Machine-learning estimates, not calculations

Ca (001)/RhSi (110) interface by ML-estimated r²SCAN+rVV10 (remark: this method has passed no lab check, and failed one on pairs that react) -> work of separation (WoS) 2.34 J/m²
ZrGe2 (001) (Cmcm)/Zn (0001) (P63/mmc) by ML-estimated r²SCAN+rVV10 -> work of interfacial separation 1.48 J/m²
Tl (10-10) (P63/mmc)/MoO2 (10-1) (P21/c) by ML-estimated r²SCAN+rVV10 -> work of interfacial separation 0.75 J/m²
LaZn5 (0001) (P6/mmm)/MoO2 (10-1) (P21/c) by ML-estimated r²SCAN+rVV10 -> work of interfacial separation 2.02 J/m²
ScPd3 (110) (Pm-3m)/NaTmS2 (0001) (R-3m) by ML-estimated r²SCAN+rVV10 (remark: this method failed a lab check: work of separation) -> work of interfacial separation 1.24 J/m²
AlInP2 (100) (P-4m2) [zincblende (110)]/Rb2TeCl6 (110) (Fm-3m) by ML-estimated r²SCAN+rVV10 -> work of interfacial separation 0.82 J/m²
ZrAl3 (101) (I4/mmm)/KPrTe2 (0001) (R-3m) by ML-estimated r²SCAN+rVV10 (remark: this method failed a lab check: work of separation) -> work of interfacial separation 0.44 J/m²
Pt6Si5 (001) (P21/m)/Ti2C (111) (Fd-3m) by ML-estimated r²SCAN+rVV10 -> work of interfacial separation 4.9 J/m²
GdScO3 (100) (Pnma)/PbTiO3 (100) (Pm-3m) by ML-estimated r²SCAN+rVV10 -> work of interfacial separation 2.17 J/m²
CaZrO3 (100) (Pnma)/Rb2S (110) (Fm-3m) by ML-estimated r²SCAN+rVV10 -> work of interfacial separation 0.89 J/m²
ErMg (100) (Pm-3m)/MgO (100) (Fm-3m) by ML-estimated r²SCAN+rVV10 (remark: this method failed a lab check: work of separation) -> work of interfacial separation 0.94 J/m²
ScAl3 (111) (Pm-3m)/BaNiO3 (10-10) (P63/mmc) by ML-estimated r²SCAN+rVV10 (remark: this method failed a lab check: work of separation) -> work of interfacial separation 3.57 J/m²
Pd2Si (10-10) (P-62m)/Nb2GaC (10-10) (P63/mmc) by ML-estimated r²SCAN+rVV10 -> work of interfacial separation 2.42 J/m²
Imma BaAg2(011) on Fm-3m Au(110) by ML-estimated r²SCAN+rVV10 -> work of interfacial separation 2.01 J/m²
Na (100) (Im-3m)/TiO (20-1) (C2/m) by ML-estimated r²SCAN+rVV10 -> work of interfacial separation 0.85 J/m²
MoSi2 (001) (I4/mmm)/LiGa (111) (Fd-3m) by ML-estimated r²SCAN+rVV10 -> work of interfacial separation 1.76 J/m²
Ibam Ba2ZnBi2(110) on I4/mcm TlInSe2(100) by ML-estimated r²SCAN+rVV10 -> work of interfacial separation 0.61 J/m²
HfO2 (210) (Pca21)/AlN (11-20) (P63mc) by ML-estimated r²SCAN+rVV10 -> work of interfacial separation 2.1 J/m²
ThNi2 (0001) (P6/mmm)/RuO2 (100) (P42/mnm) by ML-estimated r²SCAN+rVV10 -> work of interfacial separation 4.74 J/m²
Cmcm ScGe(001) on I4/mmm TiGa3(001) by ML-estimated r²SCAN+rVV10 -> work of interfacial separation 2.25 J/m²
Sn(100) on NbN(110) (rock salt structure) by ML-estimated r²SCAN+rVV10 (remark: this method has passed no lab check, and failed one on pairs that react) -> work of separation (WoS) 2.25 J/m²
NiGe (001) (Pnma)/HfO2 (10-1) (P21/c) by ML-estimated r²SCAN+rVV10 (remark: this method failed a lab check: work of separation) -> work of interfacial separation 1.26 J/m²
Ag5SbS4 (110) (Cmc21)/LiOH (001) (P4/nmm) by ML-estimated r²SCAN+rVV10 -> work of interfacial separation 0.18 J/m²
InGaAs2 (100) (P-4m2) [zincblende (110)]/CuAlO2 (01-12) (R-3m) by ML-estimated r²SCAN+rVV10 -> work of interfacial separation 0.77 J/m²